ML-r²SCAN, quasi-harmonic to first order gives Na₂HfTa₇N₁₀ (I4/m, no. 87) an αV/3 at room temperature (r2SCAN) of 6.9 10⁻⁶/K.
ML-r²SCAN, quasi-harmonic to first order gives YVO₄ (I4₁/a, no. 88) an αV/3 at room temperature (r2SCAN) of 7.1 10⁻⁶/K.
ML-r²SCAN+rVV10, quasi-harmonic to first order predicts that BiAuS2 (C2/c) has an αV/3 at room temperature (r2SCAN) of 11.3 10⁻⁶/K.
ML-r2SCAN gives MgCdIn₂ (P4/mmm, no. 123) an αV/3 at room temperature of 25.0 10⁻⁶/K.
ML-r2SCAN gives Ag2O2 (P63/mmc) an αV/3 at room temperature of 11.6 10⁻⁶/K.
ML-r2SCAN gives Fe₂P (Pbcn, no. 60) an αV/3 at room temperature of 12.3 10⁻⁶/K.
ML-r2SCAN predicts that Au₂GaZrSe₄ (P1̄, no. 2) has an αV/3 at room temperature of 14.9 10⁻⁶/K.
ML-r²SCAN, quasi-harmonic to first order gives corundum-type Cr₂O₃ an αV/3 at room temperature (r2SCAN) of 5.1 10⁻⁶/K.
ML-r2SCAN gives VB (Cmcm, no. 63) an αV/3 at room temperature of 5.2 10⁻⁶/K.
ML-r2SCAN predicts that BiAsO₄ (C2/c, no. 15) has an αV/3 at room temperature of 11.2 10⁻⁶/K.
ML-r2SCAN gives Mn₃CdHgO₈ (P1, no. 1) an αV/3 at room temperature of 6.6 10⁻⁶/K.
ML-r²SCAN, quasi-harmonic to first order gives MnPt₄Al₃ (P4/mbm, no. 127) an αV/3 at room temperature (r2SCAN) of 10.7 10⁻⁶/K.
ML-r²SCAN, quasi-harmonic to first order predicts that Ca6SeS5 (C2/m) has an αV/3 at room temperature (r2SCAN) of 13.2 10⁻⁶/K.
ML-r2SCAN predicts that Pd₃Ba (Pm3̄m, no. 221) has an αV/3 at room temperature of 17.2 10⁻⁶/K.
ML-r²SCAN, quasi-harmonic to first order gives Ho₃RhO₆ (R3̄, no. 148) an αV/3 at room temperature (r2SCAN) of 5.9 10⁻⁶/K.
ML-r²SCAN, quasi-harmonic to first order gives Hf₂Ir₅Be₂Al (P4/mbm, no. 127) an αV/3 at room temperature (r2SCAN) of 7.0 10⁻⁶/K.
ML-r²SCAN+rVV10 predicts that Al₂HfS₅ (P6₃mc, no. 186) has an αV/3 at room temperature of 9.0 10⁻⁶/K.
ML-r2SCAN predicts that BeO (P6₃mc, no. 186) has an αV/3 at room temperature of 5.0 10⁻⁶/K.
ML-r²SCAN, quasi-harmonic to first order predicts that FeNi₃ (Pm3̄m, no. 221) has an αV/3 at room temperature (r2SCAN) of 10.5 10⁻⁶/K.
ML-r²SCAN+rVV10, quasi-harmonic to first order predicts that uzonite (As₄S₅) has an αV/3 at room temperature (r2SCAN) of 17.7 10⁻⁶/K.
ML-r2SCAN gives Y₄C₃ (I4̄3d, no. 220) an αV/3 at room temperature of 9.9 10⁻⁶/K.
ML-r²SCAN, quasi-harmonic to first order predicts that DyNbN₂ (Pnma, no. 62) has an αV/3 at room temperature (r2SCAN) of 6.5 10⁻⁶/K.
ML-r²SCAN, quasi-harmonic to first order gives Ce₃Os (Pnma, no. 62) an αV/3 at room temperature (r2SCAN) of 9.6 10⁻⁶/K.
ML-r²SCAN, quasi-harmonic to first order predicts that Ba3Fe2ZrO8 (P-3m1) has an αV/3 at room temperature (r2SCAN) of 10.9 10⁻⁶/K.
ML-r2SCAN gives RhSb (P2₁3, no. 198) an αV/3 at room temperature of 10.3 10⁻⁶/K.
ML-r2SCAN gives beta-V₃S an αV/3 at room temperature of 8.5 10⁻⁶/K.
ML-r²SCAN, quasi-harmonic to first order gives ZnCr₂GaRh₃O₁₀ (R3, no. 146) an αV/3 at room temperature (r2SCAN) of 5.5 10⁻⁶/K.
ML-r²SCAN, quasi-harmonic to first order predicts that CoTiO₂S (Cc, no. 9) has an αV/3 at room temperature (r2SCAN) of 7.7 10⁻⁶/K.
ML-r2SCAN gives BaMoO4 (I41/a) an αV/3 at room temperature of 11.8 10⁻⁶/K.
ML-r2SCAN predicts that AuSn₂ (Fm3̄m, no. 225) has an αV/3 at room temperature of 18.3 10⁻⁶/K.
ML-r2SCAN predicts that B₂C (Pbcn, no. 60) has an αV/3 at room temperature of 2.9 10⁻⁶/K.
ML-r²SCAN, quasi-harmonic to first order predicts that Nb₁₃Ta₁₆ (I4̄3m, no. 217) has an αV/3 at room temperature (r2SCAN) of 6.5 10⁻⁶/K.